Machine-learning estimates, not calculations

Task: estimate the ML-predicted HSE06 result for a pair made of a F-for-O substitution and a Ba-for-Zr substitution in monoclinic ZrO<sub>2</sub> (#14).
Answer: binding energy (positive if they attract) (Ba_Zr(0) + F_O(+1) → Ba_Zr–F_O(+1)) 0.61 eV

Q: What does ML-predicted HSE06 give for a pair made of a F-for-O substitution and a Be-for-Ga substitution in InGaZnO<sub>4</sub> (#10) (an ordered alloy)?
A: The binding energy (positive if they attract) (between neutral defects) is 3.09 eV.

Task: estimate the ML-HSE06 result for a pair made of an Y-for-Ga substitution and a Ga-on-Sb antisite in GaSb-I (remark: shallow levels aren't counted).
Answer: transition level above valence band (0/-1) 0.2 eV

Q: What does ML-estimated HSE06 give for a pair made of an interstitial Fe atom and an interstitial Co atom in Si-I (remark: shallow levels aren't counted)?
A: The transition level above valence band (+1/0) is 1.02 eV.

Q: What does estimated HSE06 give for a pair made of an interstitial F atom and a Mg-for-Zr substitution in HfZrO<sub>4</sub> (#7) (an ordered alloy) (remark: shallow levels aren't counted)?
A: The transition level above valence band (-1/-3) is 1.81 eV.

Q: What does estimated HSE06 give for a pair made of an interstitial Cr atom and an As-on-Ga antisite in ZB GaAs (remark: shallow levels aren't counted)?
A: The transition level above valence band (+1/0) is 0.92 eV.

Q: What does ML-HSE06 give for a pair made of an interstitial Ni atom and a Cl-for-C substitution in 4H-SiC (remark: shallow levels aren't counted)?
A: The transition level above valence band (+2/+1) is 2 eV.

Task: estimate the surrogate HSE06 result for a pair made of an Y-for-Al substitution and an Ag-for-Al substitution in sapphire (Al<sub>2</sub>O<sub>3</sub>).
Answer: binding energy (positive if they attract) (Ag_Al(+1) + Y_Al(+1) → Ag_Al–Y_Al(+2)) 0.22 eV

Q: What does ML-estimated HSE06 give for interstitial Pd diffusion in cuprite Cu<sub>2</sub>O (net charge 0)?
A: The migration barrier is 0.62 eV.

Q: What does surrogate r2SCAN give for diffusion of the Be<sub>Co</sub>-V<sub>Co</sub> complex in hcp Co?
A: The migration barrier is 0.64 eV.

Task: estimate the ML-estimated HSE06 result for a pair made of the O self-interstitial and an Ag-for-Ga substitution in monoclinic Ga<sub>2</sub>O<sub>3</sub> (remark: shallow levels aren't counted).
Answer: transition level above valence band (-1/-2) 2.51 eV

Task: estimate the estimated r2SCAN result for Fe migration by the vacancy mechanism in Mo (Im-3m) (bcc, on Mo's site, paired with a vacancy of Mo).
Answer: migration barrier 1.42 eV

Q: What does ML-predicted HSE06 give for a pair made of an interstitial Be atom and a Ge monovacancy in zinc-blende SiGe (an ordered alloy) (remark: shallow levels aren't counted)?
A: The transition level above valence band (-1/-2) is 0.91 eV.

Q: What does surrogate r2SCAN give for Bi migration by the interstitial mechanism in GeO2 (P3121) (α-quartz, charge +5)?
A: The migration barrier is 1.41 eV.

Q: What does ML-HSE06 give for a pair made of a S-for-O substitution and a Ba-for-Hf substitution in HfO<sub>2</sub> (#29)?
A: The binding energy (positive if they attract) (Fermi level at the conduction band's bottom) is 0.37 eV.

Q: What does estimated HSE06 give for a pair made of an interstitial N atom and a B substitutional in cubic diamond (C)?
A: The binding energy (positive if they attract) (B_C(-1) + N_i(-1) → B_C–N_i(-2)) is -0.93 eV.

Task: estimate the ML-predicted HSE06 result for a pair made of a Si-for-O substitution and a Na-for-Zn substitution in wurtzite ZnO (remark: shallow levels aren't counted).
Answer: transition level above valence band (0/-1) 2.06 eV

Task: estimate the estimated HSE06 result for a vacancy of O next to interstitial Be in cubic Y2O3 (Ia-3) (remark: shallow levels aren't counted).
Answer: transition level below conduction band (0/-1) 0.43 eV

Q: What does ML-estimated HSE06 give for N on P's site next to interstitial K in zinc-blende InP (F-43m)?
A: The binding energy (positive if they attract) (N_P(0) + K_i(+1) → N_P–K_i(+1)) is 0.05 eV.

Task: estimate the ML-predicted HSE06 result for Mo migration by the interstitial mechanism in CdTe (F-43m) (zinc-blende, charge +3).
Answer: migration barrier 1.23 eV

Task: estimate the ML-r2SCAN result for Lu migration by the interstitial mechanism in Sc2O3 (Ia-3) (bixbyite, charge +3).
Answer: migration barrier 2.12 eV

Q: What does surrogate HSE06 give for a pair made of an interstitial Mn atom and a B substitutional in diamond-cubic Ge (#227)?
A: The binding energy (positive if they attract) (Fermi level at mid-gap) is 0.58 eV.

Task: estimate the ML-predicted HSE06 result for a pair made of a Te-for-N substitution and a P-for-N substitution in alpha-GaN.
Answer: binding energy (positive if they attract) (P_N(+1) + Te_N(+2) → P_N–Te_N(+3)) 0.67 eV

Q: What does ML-predicted HSE06 give for a pair made of an O monovacancy and a Sb-for-Si substitution in low quartz (SiO<sub>2</sub>)?
A: The binding energy (positive if they attract) (Sb_Si(0) + v_O(0) → Sb_Si–v_O(0)) is 2.5 eV.